A fitted model's guesses

We ran ML-r2SCAN on Ca6Ag5Al [No. 71] and found that its E_f is -0.26 eV per atom. When Na2SrS2 [P21/c] is calculated with ML-r2SCAN, the E_f is -1.68 eV per atom.